Estimates for ideal, clean interfaces

estimated r2SCAN+rVV10 gives HgPo (100) with a NiSi (001) overlayer a work of separation of 1.66 J/m². estimated r2SCAN+rVV10 gives rutile-type IrO2 (100) covered by Cr (110) (remark: this method has passed no lab check, and failed one on pairs that react) a work of separation of 4.79 J/m². estimated r2SCAN+rVV10 predicts that Pnnm PtO2(110) on F-43m YNiBi(100) has a work of separation of 3.54 J/m². estimated r2SCAN+rVV10 predicts that AgAlSe2 (101) with a CuAu (101) overlayer (remark: this method failed a lab check: work of separation) has a work of separation of 1.23 J/m². estimated r2SCAN+rVV10 predicts that Pm-3m YPt3(100) on Pmn21 Te2SO7(010) (remark: this method failed a lab check: work of separation) has a work of separation of 0.77 J/m². estimated r2SCAN+rVV10 predicts that R-3 ZnPdF6(01-12) on I4/mmm Ba2ZnN2(110) has a work of separation of 2.37 J/m². estimated r2SCAN+rVV10 gives ScPdSb (110) with a Ti5Te4 (100) overlayer (remark: this method failed a lab check: work of separation) a work of separation of 1.12 J/m². estimated r2SCAN+rVV10 predicts that TiB2 (0001) with a LaB6 (111) overlayer has a work of separation of 4.08 J/m². estimated r2SCAN+rVV10 predicts that ilmenite-type CaSnO3 (0001) with a SiC2N4 (111) overlayer has a work of separation of 1.38 J/m². estimated r2SCAN+rVV10 predicts that InVO4 (011) with a VH2 (111) overlayer (remark: this method failed a lab check: work of separation) has a work of separation of 1.54 J/m². estimated r2SCAN+rVV10 gives Fm-3m HgPo(110) on F-43m InAs(100) (remark: this method failed a lab check: work of separation) a work of separation of 1.39 J/m². estimated r2SCAN+rVV10 predicts that Im-3m Li(100) on I4/mcm CuAl2(110) has a work of separation of 1.85 J/m². estimated r2SCAN+rVV10 predicts that P213 ZrOS(110) on R-3m Ba3V2O8(01-12) has a work of separation of 1.3 J/m². estimated r2SCAN+rVV10 gives Pd2B (010) with a ZrRu (111) overlayer a work of separation of 3.92 J/m². estimated r2SCAN+rVV10 gives Im-3m W(100) on P63/mmc LiO(0001) (remark: this method failed a lab check: work of separation) a work of separation of 6.41 J/m². estimated r2SCAN+rVV10 predicts that CaTi2O4 (001) with a MoSi2 (001) overlayer has a work of separation of 2.01 J/m². estimated r2SCAN+rVV10 predicts that NbP (001) with a BaAg5 (11-21) overlayer has a work of separation of 2.46 J/m². estimated r2SCAN+rVV10 gives Sn (101) with a HfB2 (10-11) overlayer a work of separation of 2.04 J/m². estimated r2SCAN+rVV10 gives YB12 (111) with a LuIr2 (111) overlayer a work of separation of 6.08 J/m². estimated r2SCAN+rVV10 gives rhombohedral MoS2 (0001) with a tetragonal MoO2 (101) overlayer (remark: this method failed a lab check: work of separation) a work of separation of 0.66 J/m². estimated r2SCAN+rVV10 gives V (100) with an AuSn (10-11) overlayer a work of separation of 3.19 J/m². estimated r2SCAN+rVV10 gives Ba2ZnN2 (110) with a ZrSiO4 (100) overlayer a work of separation of 0.75 J/m². estimated r2SCAN+rVV10 gives F-43m ScPtSb(110) on I41/amd HfSiO4(101) a work of separation of 1.43 J/m². estimated r2SCAN+rVV10 gives Be (10-10) with a Hf (10-11) overlayer a work of separation of 3.78 J/m².